Rough figures, taken from calculations and perturbed at random

crystal & case & theory & transition level above valence band (0/-1) [eV] \\
\hline
monoclinic HfO2 & N on the O site beside a F_O substitution & approximate HSE06 & 5.1 \\